At the ML model of the study of adsorption in HSE06 (starting from r²SCAN+rVV10's structures) level, the (111) surface of La7GeBi2N2 [I4/mmm] shows a CO adsorption energy (HSE06) of -2.08 eV.
At the ML-RPBE level, the (001) facet of strontium rhodium silicide (SrRh$_2$Si) [No. 11] shows a RPBE adsorption energy of N of 0.10 eV.
According to ML-BEEF-vdW, on RPBE's structures, the (011) facet of Zn-Mn-Sn compound Zn$_3$Mn$_4$Sn$_4$ [No. 71] has a ΔE$_{ads}$ of H* (DFT, BEEF-vdW) of -0.05 eV.
According to ML-RPBE, the (10$\bar{1}$0) facet of Au-Cd-Bi compound Au$_2$CdBi [No. 187] has a RPBE adsorption energy of O of 1.62 eV.
According to an ML model of the study of adsorption in HSE06+D4 (starting from r²SCAN's structures), the (100) facet of Ca1 Ge1 [No. 221] has a NH$_3$ adsorption energy (HSE06+D4) of -0.78 eV.
At the ML model of the study of adsorption in HSE06 (starting from r²SCAN's structures) level, the (101) facet of yttrium oxybromide [No. 12] shows a H$_2$O adsorption energy (HSE06) of -0.67 eV.
According to ML-RPBE, the (100) facet of Ca-Cu compound CaCu$_2$ [No. 227] has a RPBE adsorption energy of S of -2.62 eV.
According to ML-RPBE, the (21-34) surface of Rh3FeSnS2 [R-3m] has a DFT-RPBE CO adsorption energy of -1.50 eV.
According to ML-r2SCAN, the (31$\bar{1}$) facet of hafnium cesium carbide (Hf$_2$Cs$_2$C$_3$) [No. 12] has an energy of fluorine adsorption with the regularized-restored SCAN (r²SCAN) functional of -2.63 eV.
According to ML-r2SCAN, the (0001) facet of K1 N1 O2 Zr2 [No. 160] has an energy of hydrogen adsorption with the regularized-restored SCAN (r²SCAN) functional of -0.13 eV.
According to an ML model of the study of adsorption in HSE06 (starting from r²SCAN's structures), the (001) facet of In-Ru-Zn compound InRu$_5$Zn$_7$ [No. 44] has a HSE06 adsorption energy of H of -0.39 eV.
At the ML-RPBE level, the (0001) facet of calcium gold bromide (Ca$_4$Au$_2$Br) [No. 166] shows a RPBE adsorption energy of N of -0.19 eV.
According to ML-RPBE, the (111) facet of Al1 Co2 Ge1 H2 Sn6 [No. 47] has a RPBE adsorption energy of H of -0.08 eV.
According to ML-r2SCAN, the (210) facet of barium niobium sulfide (BaNbS$_3$) [No. 221] has an energy of hydrogen adsorption with the regularized-restored SCAN (r²SCAN) functional of 0.04 eV.
According to ML-r2SCAN, the (321) facet of Cu-Ga-Al compound Cu$_3$Ga$_4$Al$_3$ [No. 229] has an energy of hydrogen adsorption with the regularized-restored SCAN (r²SCAN) functional of -0.04 eV.
According to an ML model of the study of adsorption in HSE06+D4 (starting from r²SCAN+rVV10's structures), the (001) facet of In2 S2 Se2 Sn1 [No. 4] has a ΔE$_{ads}$ of S (HSE06-D4) of 0.74 eV.